Surrogate-model predictions for materials that may not exist.

When the (001) facet of PdSe₄Ti₂ in #12 is calculated with ML-r2SCAN meta-GGA, the electron work function is 4.96 eV.

We ran ML-r2SCAN meta-GGA on YPt on amorphous Al2O3 (remark: a learned potential made the glass) and found that its unrelaxed Wad is 2.48 J/m².

When Ni with H in solid solution (850 K) is calculated with ML-r2SCAN meta-GGA, the segregation free energy at grain boundaries (ΔF_seg) is -0.26 eV.

When crystalline Ag3Ni on amorphous Al2O3 is calculated with ML-r2SCAN meta-GGA (remark: a learned potential made the glass), the unrelaxed Wad is 0.74 J/m².

We ran ML-r2SCAN+rVV10 on a film of AlPO₄ (101̄0) [P3₁21] on BeAs₂ (110) [I4₁22] (remark: this method failed a lab check) and found that its separation work is 0.67 J/m².

We ran ML-r2SCAN+rVV10 with HSE06 band edges on rhenium substituting for molybdenum (ReMo) in molybdenum sulfoselenide in #164 (in the growth that favours it most) (remark: further charges may be stable) and found that its formation energy with the Fermi level at midgap is 0.66 eV.

When Mo₂NiO₈Tl in #164 is calculated with ML-r2SCAN+U, the enthalpy of formation is -1.63 eV atom⁻¹.

When AgInZrTe3 in Ccce is calculated with ML-r2SCAN+rVV10, the enthalpy of formation is -0.58 eV atom⁻¹.

When bilayer Cd₂Tl₂Se₅ is calculated with ML-r2SCAN+rVV10 (remark: this method failed a lab check), the interfacial work of separation is 0.345 J/m².

When CuMgPdZn in #216 is calculated with ML-r2SCAN meta-GGA, the Drude plasma energy ħΩ_p is 8.56 eV.

We ran ML-r2SCAN+rVV10 on a-B₀.₅₇K₀.₂₅Si₀.₁₂Nb₀.₀₆O₁.₃₇ (remark: a learned potential made the glass) and found that its Young's modulus is 29.2 GPa.

When the InₓAl₁₋ₓN (x = 0.3125)/AlₓGa₁₋ₓN (x = 0.4375) interface on a (101̄0) AlN substrate is calculated with ML-HSE06 + SOC (remark: this method failed a lab check), the barrier height for electrons going from In₀.₃₁₂₅Al₀.₆₈₇₅N to Al₀.₄₃₇₅Ga₀.₅₆₂₅N is 0.80 eV.

We ran ML-r2SCAN+rVV10 on the (100) surface of Ag4Si3Se8 in P4132 and found that its IP is 5.54 eV.

We ran ML-r2SCAN+rVV10 on Cs2Na2BeP2 in R-3m and found that its predicted band gap Eg is 1.47 eV.

We ran ML-r2SCAN+rVV10 on a film of Co (101̄0) [P6₃/mmc] on As₂O₅ (101) [P2₁2₁2₁] (remark: this method failed a lab check) and found that its separation work is 2.16 J/m².

When Nd₆O₂₄Sc₅Y₅ in #13 (at 300 K) is calculated with ML-r2SCAN meta-GGA, the kL (no isotope scattering) is 2.40 W/m·K.

We ran ML-r2SCAN with HSE06 band edges on the PdSn–AlGaSb₂ (110) interface (remark: this method failed a lab check) and found that its electron Schottky barrier is 0.47 eV.

We ran ML-DFT (PBEsol) on the (112̄) facet of AlN₁₄ScTa₂Ti₂Y₆ in #12 and found that its IP is 3.82 eV.

When Ba₈F₄₀GaV₇ in #2 is calculated with ML-r2SCAN meta-GGA, the G is 25.3 GPa.

When the (0001) facet of LiPdSb in #194 is calculated with ML-r2SCAN meta-GGA, the surface energy σ is 0.54 J/m².

When a Ge channel with a Mg₀.₆Hf₀.₄O₁.₄ dielectric is calculated with ML-r2SCAN with hybrid band edges (remark: a learned potential made the glass; this method failed a lab check), the conduction band discontinuity (Mg₀.₆Hf₀.₄O₁.₄ relative to Ge) is 2.75 eV.

We ran ML-r2SCAN meta-GGA on the ErAu₂–Ge (001) interface and found that its energy per unit interface area is 0.60 J/m².

We ran ML-r2SCAN meta-GGA on the (213̄1) facet of AuDyPd in #189 and found that its electron work function is 3.75 eV.

We ran ML-r2SCAN meta-GGA on a dilute Sn solute in Cu in Fm-3m and found that its ΔH_sol (elemental solute reference) is 0.53 eV.

We ran ML-r2SCAN+U on Cu5FeSc5CrO13 in P3m1 and found that its predicted band gap Eg is 1.58 eV.

When a-Y₀.₅Zn₀.₄₆Si₀.₀₄O₁.₂₉ is calculated with ML-r2SCAN+rVV10 (remark: a learned potential made the glass), the Young's modulus is 100 GPa.

We ran ML-r2SCAN meta-GGA on CaS₃Sn in #148 (at 300 K) and found that its kL (no isotope scattering) is 4.1 W/m·K.

When a MoTe₂ monolayer channel with a HfₓZr₁₋ₓO₂ (x = 0.6) dielectric is calculated with ML-r2SCAN with hybrid band edges (remark: a learned potential made the glass; this method failed a lab check), the conduction band discontinuity (Hf₀.₆Zr₀.₄O₂ relative to MoTe₂) is 1.55 eV.

We ran ML-HSE06 hybrid DFT on CuFeHf₆O₁₆ in #12 and found that its predicted band gap Eg is 1.45 eV.

We ran ML-r2SCAN meta-GGA on a-Zr₀.₄₃Si₀.₃₆Ti₀.₂₁O₂ (remark: a learned potential made the glass) and found that its total dielectric constant (electronic + ionic) is 13.8.

We ran ML-r2SCAN meta-GGA on the interface between crystalline RuTi and ZrO₂ (remark: a learned potential made the glass) and found that its unrelaxed Wad is 3.98 J/m².

We ran ML-HSE06 hybrid DFT on Ac₂Au₂O₉S₄ in #185 and found that its predicted band gap Eg is 3.91 eV.